This document contains no calculations or measurements, only machine-learned estimates of what each named method would give. Some random noise has been added.

As for one B atom in an interstitial position at the W₅Si₃/Si(111) interface (remark: an idealized interface), the segregation energy (negative when the best interface site is more stable than a site inside the semiconductor) with surrogate r2SCAN meta-GGA comes out at -3.0 eV.
Note that the surrogate HSE06 hybrid DFT binding energy Eb (positive = bound) for neutral defects for a fluorine substitutional on selenium paired with a boron substitutional on zinc in cubic ZnSe is about 1.04 eV.
Question: For Cu(111) on MoSi-terminated Mo₃Si(001) (A15 structure) with 1.1e15 O atoms per square centimetre where the two meet (remark: this method has passed no lab check, and failed one on pairs that react), what is the relaxed separation energy per unit area in surrogate r2SCAN+rVV10? Answer: about 1.54 J m⁻².
The value we adopt for the surrogate HSE06 hybrid DFT binding energy (positive if they attract) (between neutral defects) of Bi on Si's site next to Sr on Si's site in zinc-blende SiGe (F-43m, an ordered alloy) is about 1.11 eV.
Our surrogate HSE06 hybrid DFT estimate of the binding energy E_b (> 0 is attractive) for neutral defects for a pair made of an O interstitial defect and an Al interstitial defect in B1 N1 (F-43m) is 4.2 eV.
With the surrogate HSE06 hybrid DFT functional, the pairing energy (energy released on pairing) for neutral defects for the Ag–N complex (Ag_i–N_i) in MgO works out to 5.23 eV.
For a system consisting of the (Al_i–Ca_Si) defect complex in zinc blende SiGe (modeled as an ordered alloy), the surrogate HSE06 hybrid DFT complex binding energy for neutral defects (positive if bound) is 2.7 eV.
For the defect in silicon made by adding the Al interstitial to the dopant-decorated vacancy P2V, we find the surrogate HSE06 hybrid DFT interstitial binding energy (relative to the existing neutral cluster and a distant neutral interstitial, positive if bound) to be about 5.6 eV.
In the surrogate r2SCAN meta-GGA description of Ta(110) on SrF₂(111) (fluorite structure) with 13.9 atoms of Ti per square nanometre between them (remark: not checked against measurements), the relaxed interfacial work of separation is about 0.9 J m⁻².
Checked the surrogate HSE06 hybrid DFT cluster binding energy (isolated neutral vacancy and dopants minus the neutral cluster) for a vacancy whose nearest neighbours include one Ga and one In in Si and got 3.32 eV.
